Surrogate-model predictions (not calculations).

ML-r2SCAN meta-GGA run on GaRu2Mn3 (Fd-3m, #227) finished: ε″ (interband, 3 eV) = 19.8
ML-r2SCAN meta-GGA run on Ru3Ga3Nb4ScZr (P3m1, #156) finished: ε″ (interband, 3 eV) = 23.5
ML-r2SCAN meta-GGA run on In2Mg8Ge (C2/m, #12) finished: ε″ (interband, 3 eV) = 8.1
ML-r2SCAN meta-GGA run on La6Al3In5Rh7 (Pnma) finished: ε″ (interband, 3 eV) = 14.1
ML-r2SCAN meta-GGA run on Rh2SnNi8In (P-1, #2) finished: ε″ (interband, 3 eV) = 11.1
ML-r²SCAN+rVV10 run on NdTe2 (Cmce, #64) finished: ε″ (interband, 3 eV) = 9.3
ML-r2SCAN meta-GGA run on LaRhGe2 (R-3m) finished: ε″ (interband, 3 eV) = 12.1
ML-r2SCAN meta-GGA run on CuPtYSi2 (I-4m2, #119) finished: ε″ (interband, 3 eV) = 11.7
ML-r2SCAN meta-GGA run on MgPdAu (I4mm) finished: ε″ (interband, 3 eV) = 8.3
ML-r2SCAN meta-GGA run on GaLiMn6 (Cmmm, #65) finished: ε″ (interband, 3 eV) = 13.3
ML-r2SCAN meta-GGA run on Ca2SiCu (Amm2, #38) finished: ε″ (interband, 3 eV) = 8.0
ML-r2SCAN meta-GGA run on Zn3WNi2 (Cmmm, #65) finished: ε″ (interband, 3 eV) = 13.9
ML-r2SCAN meta-GGA run on Ag8Ga3Mg8La2Ge2 (Cmcm, #63) finished: ε″ (interband, 3 eV) = 11.8
ML-r2SCAN meta-GGA run on V3Mn7TiSi (Pmm2, #25) finished: ε″ (interband, 3 eV) = 19.9
ML-r2SCAN meta-GGA run on W3Cu3Co3Ti7Hf (P-31m, #162) finished: ε″ (interband, 3 eV) = 19.4
ML-r2SCAN meta-GGA run on Pt2RhTi (P4/mmm, #123) finished: ε″ (interband, 3 eV) = 29.6
ML-r²SCAN+rVV10 run on Sc6TeAs2Se3 (C2/m, #12) finished: ε″ (interband, 3 eV) = 6.76
ML-r2SCAN meta-GGA run on Al4Ru2Y3 (C2/m, #12) finished: ε″ (interband, 3 eV) = 12.2
ML-r2SCAN meta-GGA run on AlY3Ca5AsO8 (P4/nmm, #129) finished: ε″ (interband, 3 eV) = 0.88
ML-r²SCAN+rVV10 run on CsLa6Ge9Bi11 (Fdd2, #43) finished: ε″ (interband, 3 eV) = 17.2
ML-r2SCAN meta-GGA run on Ti10Sc3La15Se20 (Pm, #6) finished: ε″ (interband, 3 eV) = 6.71
ML-r2SCAN meta-GGA run on V3Zn4Cd4Ir3Rh6 (P4/mmm) finished: ε″ (interband, 3 eV) = 18.6
ML-r2SCAN meta-GGA run on Sc2GaAl (P21/m) finished: ε″ (interband, 3 eV) = 9.1
ML-r2SCAN meta-GGA run on Ir8TaZr4Ca4C3 (P2/m, #10) finished: ε″ (interband, 3 eV) = 13.8
ML-r2SCAN meta-GGA run on Ir2MgV (P-3, #147) finished: ε″ (interband, 3 eV) = 24.0
ML-r2SCAN meta-GGA run on GaMg2Ir (Cmcm, #63) finished: ε″ (interband, 3 eV) = 12.9
ML-r2SCAN meta-GGA run on Be4Zn7Ca3 (Imm2, #44) finished: ε″ (interband, 3 eV) = 8.1
ML-r2SCAN meta-GGA run on ordered In0.25Ga0.75Ir (P4/mmm, #123) finished: ε″ (interband, 3 eV) = 12.8
ML-r2SCAN meta-GGA run on Rh3Ag4Ti4Sc2La2 (P3m1, #156) finished: ε″ (interband, 3 eV) = 12.9
ML-r2SCAN meta-GGA run on Rh3CuGa2Nb4Zr2 (Pmmn, #59) finished: ε″ (interband, 3 eV) = 19.6
ML-r2SCAN meta-GGA run on La8Al2O (C2/m) finished: ε″ (interband, 3 eV) = 9.6
ML-r2SCAN meta-GGA run on Co4NiDy (Cmcm, #63) finished: ε″ (interband, 3 eV) = 14.4